Note: every value here is a machine-learned estimate of the named method's result; none was calculated or measured. Some random noise has been added.

According to surrogate r2SCAN+rVV10, the relaxed separation energy per unit area for La(111)/CrB-type TaB(111) with 0.86 ML of Cl between film and substrate (remark: this method has passed no lab check, and failed one on pairs that react) equals 2.18 J m⁻².
The surrogate r2SCAN functional places the relaxed work of separation (cost per unit area of detaching the film, with the impurity on the more favourable face) for Ga(010) bonded to Sr-terminated cubic perovskite-type SrVO3(001) with 13.7 atoms/nm² of B in between (remark: not checked against measurements) at 1.19 J m⁻².
Within the surrogate r2SCAN+rVV10 approximation, the work of separation after relaxation for the Ni(111)/ZrO2(001) (tetragonal zirconia type) junction incorporating C at a coverage of 0.40 ML (remark: this method failed a lab check: a work of adhesion's change between two substrates) takes the value 1.2 J m⁻².
For reference, the surrogate r2SCAN separation energy per unit area (after relaxation, impurity kept on the side that minimizes the energy) for fluorite-type BaF2(111) covered first with a sheet density of 7.6e14 Zr atoms per cm² and then with Ni(111) (remark: not checked against measurements) is about 1.0 J m⁻².
Using surrogate r2SCAN, we find that the relaxed separation work for CoAl(110)/TiO2(101) (rutile type) with 5.0 H atoms per square nanometre between film and substrate (remark: not checked against measurements) is about 0.9 J m⁻².
Turning to Sr(001) on Ti-terminated Mn5Si3-type Ti5Si3(0001) with 5.6e14 O atoms per square centimetre where the two meet (remark: this method has passed no lab check, and failed one on pairs that react), the surrogate r2SCAN+rVV10 relaxed work of separation (cost per unit area of detaching the film, with the impurity on the more favourable face) amounts to 1.7 J m⁻².
For the relaxed separation energy per unit area of Ag(111)/rock salt-type ZrN(001) with 11.5 atoms/nm² of N between film and substrate (remark: this method has passed no lab check, and failed one on pairs that react), surrogate r2SCAN+rVV10 yields 0.9 J m⁻².
For the Tl(0001)/lithium niobate-type LiTaO3(10-10) boundary decorated with O at a dose of 1.1e15 cm^-2 (remark: not checked against measurements), the surrogate r2SCAN relaxed work of separation is about 0.1 J m⁻².
